- HgₓMg₁₋ₓSe (x = 0.0625)/InₓAl₁₋ₓAs (x = 0.5) interface (substrate: InP(001)): ML-HSE06 + SOC (remark: this method failed a lab check) E_c(In₀.₅Al₀.₅As) - E_c(Hg₀.₀₆₂₅Mg₀.₉₃₇₅Se) -0.2 eV
- La5Sc15Cu4Si16 (P2/m): ML-r2SCAN formation energy per atom -0.8 eV per atom
- orthorhombic Ca₆InZn₂ (Immm): ML-r2SCAN intraband plasma frequency 2.3 eV
- CaAl₂ on top of germanium(110): ML-r2SCAN interfacial energy σ 0.1 J/m^2
- triclinic C₂₃H₃₀O₉ (P1): ML-G0W0 with spin-orbit coupling estimated electronic band gap 6.6 eV
- a-SiO₂/(In,Nb)O_x/a-HfO₂ (interlayer with In:Nb = 50:50 and 10.9×10¹⁴ cations cm⁻²): ML-r2SCAN (remark: a learned potential made the glass; this method failed a lab check; the HfO2 is largely crystalline) threshold voltage shift ΔV_th -0.14 V
- rhombohedral CsPt₂S₃ (R3̄m), interstitial sulfur diffusion, path: the easiest: ML-r²SCAN+rVV10 on a learned potential's paths diffusion energy barrier 0.7 eV
- amorphous Ge20S39Se41: ML-r²SCAN+D3 (remark: a learned potential made the glass) estimated energy gap excluding band tails 2.0 eV
- monoclinic Mn(NH₂)₂F₂ (C2/m): ML-HSE06 estimated electronic band gap 3.2 eV
- rhombohedral Ca₂TeS (R3̄m): ML-r²SCAN+rVV10 (remark: without LO-TO splitting) highest Γ-point phonon frequency 266 cm^-1
- β-Co(111)/Cu₂MgSiS₄(110): ML-r²SCAN+rVV10 with HSE06 band edges (remark: this method failed a lab check) Schottky barrier height for electrons 1.7 eV
- monoclinic VIO₅ (C2/c), (201̄) face: ML-r2SCAN ionisation energy 8.2 eV
- Zr₀.₄₂Hf₀.₃₇La₀.₂₁O₁.₈₉₅ glass: ML-r2SCAN (remark: a learned potential made the glass) static relative permittivity ε_r 22
- I4/mmm Cs2HgO2(110) on Pm-3m Mg3NF3(100): ML-r²SCAN+rVV10 with HSE06 band edges E_v(Cs₂HgO₂) - E_v(Mg₃NF₃) -0.4 eV
- monoclinic Ca₃AlZnFeCO₅ (P2₁/c): ML-r2SCAN static relative permittivity 16
- tetragonal Pd₂Co (I4/mmm), (001) face: ML-r2SCAN workfunction 4.8 eV
- orthorhombic Ag₂MgSiSe₄ (Pmn2₁): ML-r²SCAN+rVV10 m_h 1.0 m_0
- SrₓPb₁₋ₓSnO₃ (x = 0.5)/Ba₀.₅Sr₀.₅Zr₀.₂₅Ti₀.₇₅O₃ interface (substrate: BiAlO₃(001)): an ML model of a dielectric-dependent hybrid + SOC (remark: this method failed a lab check) E_c(Ba₀.₅Sr₀.₅Zr₀.₂₅Ti₀.₇₅O₃) - E_c(Sr₀.₅Pb₀.₅SnO₃) -0.6 eV
- monoclinic Sc₁₁Nb₅ (Pm): ML-r2SCAN intraband plasma frequency 1.6 eV
- Ge₂₈Si₃₃Te₃₉ glass: ML-r²SCAN+rVV10 (remark: a learned potential made the glass) formation energy 0.1 eV per atom
- orthorhombic Na₂SnCl₄ (Fmm2): ML-r2SCAN bulk modulus K 18 GPa
- monoclinic Ni₂Pt₈Au (C2/m): ML-r2SCAN formation energy per atom 0.0 eV per atom
- cubic Sc₂GaS₄ (Fd3̄m), (111) face: ML-LDA specific surface energy 0.6 J/m^2
- cubic Ca₃Al₂Si₃S₁₂ (Ia3̄d): ML-r2SCAN Tr(κ_L)/3 of the isotopically pure material at 300 K (BTE, r2SCAN functional) 3 W m-1 K-1